Learned estimates of DFT results for known or invented materials (not calculations).

ML-r2SCAN run on Ca24Zn9Ga3Ag2 (R3m, No. 160) finished: formation enthalpy = -0.22 eV atom⁻¹
ML-r2SCAN run on ZrMn4Fe3B4 (Pnnm, No. 58) finished: average linear thermal expansivity at T = 300 K = 8.5 ppm/°C
ML-HSE06 run on calcium scandium oxide (CaSc2O4) (Pna21, No. 33), Sc-site Zr (remark: further charges may be stable) finished: trap level Et − Ev (+1/0) = 5.01 eV
ML-HSE06 run on Rb3ReH6 (Fm-3m, No. 225) finished: predicted energy band gap = 1.52 eV